Q: What does ML-r2SCAN give for the (121) face of Ge4 Hf2 Ta3 in No. 14?
A: The r²SCAN ΔE_ads(O) is -2.43 eV.

Q: What does ML-RPBE give for the (11-21) face of Ga1 Rh1 U1 in No. 189?
A: The RPBE adsorption energy of H is -0.36 eV.

Q: What does ML-RPBE give for the (01-12) surface of HfTi2CN2 in P3m1?
A: The RPBE adsorption energy of H is -0.06 eV.

Q: What does an ML model of the study of adsorption in HSE06+D4 (starting from r²SCAN+rVV10's structures) give for the (101) surface of MgMnTe2 in P-4m2?
A: The E_ads of CO (HSE06+D4) is -0.57 eV.

Task: estimate the ML-RPBE result for the (001) surface of Eu3U2O10 in C2/m.
Answer: RPBE adsorption energy of Cl 0.03 eV

Task: estimate the ML model of the study of adsorption in HSE06+D4 (starting from r²SCAN's structures) result for the (100) face of Cu2 Hf2 Sr1 in No. 71.
Answer: E_ads of CO (HSE06+D4) -2.95 eV

Task: estimate the ML-BEEF-vdW, on RPBE's structures result for the (100) surface of Pb2Sn2O7 in Fd-3m.
Answer: N adsorption energy (BEEF-vdW) 1.99 eV

Q: What does ML-RPBE give for the (0001) face of O3 Tc1 Ti1 in No. 148?
A: The RPBE adsorption energy of C is 3.42 eV.

Q: What does ML-RPBE give for the (001) face of N1 Sc2 Sn2 Y2 in No. 139?
A: The RPBE adsorption energy of O is -0.99 eV.

Task: estimate the ML-r2SCAN result for the (111) face of Ga4 In1 Zn1 in No. 12.
Answer: r²SCAN ΔE_ads(O) -0.03 eV

Q: What does ML-RPBE give for the (101) face of In1 O9 V3 in No. 15?
A: The RPBE adsorption energy of H is -0.66 eV.

Q: What does ML-RPBE give for the (110) surface of Mg3Ni2IrRh in C2/m?
A: The RPBE adsorption energy of H is -0.65 eV.

Task: estimate the ML model of the study of adsorption in HSE06+D4 (starting from r²SCAN's structures) result for the (110) face of Ce1 In1 Pt4 in No. 216.
Answer: HSE06+D4 adsorption energy of hydrogen -0.83 eV

Task: estimate the ML-RPBE result for the (10-10) surface of Cr2SiO8 in P-3.
Answer: *OH adsorption energy ΔE from RPBE 2.04 eV

Task: estimate the ML model of the study of adsorption in HSE06+D4 (starting from r²SCAN's structures) result for the (100) face of Ag2 Po1 in No. 220.
Answer: HSE06+D4 adsorption energy of carbon 4.80 eV

Task: estimate the ML-RPBE result for the (130) face of Fe1 Ge16 Hf6 Sc1 in No. 5.
Answer: RPBE adsorption energy of N -0.65 eV